Crystal  Symmetry  Method  Maximum plasma frequency [eV]
SrIrAgSc5  Imm2, orthorhombic  ML-r2SCAN  2.4
Mg2Cd2Fe3Mo  P6_3/mmc, hexagonal  ML-r2SCAN  3.0